Learned estimates of DFT results for known or invented materials:

We ran ML-r2SCAN meta-GGA on Mo<sub>7</sub>Zr<sub>2</sub>N<sub>14</sub> (space group Cmcm, no. 63) and found that its bulk elastic modulus is 270 GPa.
When a TiTe<sub>2</sub> contact to 1L-Bi<sub>2</sub>Se<sub>3</sub> is calculated with ML-r2SCAN+rVV10 with HSE06 band edges (remark: this method failed a lab check), the φ<sub>Bn</sub> is -0.4 eV.
When W<sub>4</sub>Gd<sub>4</sub>SiO<sub>20</sub> (space group I4<sub>1</sub>/a, no. 88) is calculated with ML-HSE06 hybrid DFT, the ion-clamped dielectric constant is 3.8.
When C6H8MnN8O4 (space group Pnnm) is calculated with ML-r2SCAN+rVV10, the hole effective mass m<sub>h</sub>* is 14 m0.
We ran ML-r2SCAN+rVV10 on I41/amd TbVO4(100) on R-3c Al2O3(0001) (remark: this method failed a lab check) and found that its work of separation (WoS) is 1.2 J/m².
When amorphous Si80Ga20 oxynitride with 33% N is calculated with ML-r2SCAN+rVV10 (remark: a learned potential made the glass), the material density is 3.0 g/cm³.
We ran ML-r2SCAN meta-GGA on GeRu<sub>2</sub>O<sub>6</sub> (space group Pbcn, no. 60) (remark: without LO-TO splitting) and found that its highest Γ-point phonon frequency is 762 cm⁻¹.
When the junction between CdS<sub>1−x</sub>Se<sub>x</sub> (x = 0.1875) and CdS<sub>1−x</sub>Se<sub>x</sub> (x = 0.5625) (substrate: Zn<sub>0.5</sub>Mg<sub>0.5</sub>Se(001)) is calculated with ML-HSE06 + SOC (remark: this method failed a lab check), the CBO (CdS<sub>0.4375</sub>Se<sub>0.5625</sub> relative to CdS<sub>0.8125</sub>Se<sub>0.1875</sub>) is 0.0 eV.
We ran ML-r2SCAN+rVV10 on C4H12N2O9SU (space group C2/m, no. 12) and found that its hole effective mass m<sub>h</sub>* is 12 m0.
We ran ML-r2SCAN+rVV10 with HSE06 band edges on Pnnm NiSb2(110) on F-43m AlP(110) (remark: this method failed a lab check) and found that its φ<sub>Bn</sub> is 0.9 eV.
When the (201) surface of TaIr5 (space group Cmmm) is calculated with ML-r2SCAN+rVV10, the workfunction is 5.2 eV.
We ran ML-r2SCAN+rVV10 on glassy BiPbTeO<sub>x</sub> (Bi:Pb:Te = 47:33:20) (remark: a learned potential made the glass) and found that its Young's modulus of elasticity is 32 GPa.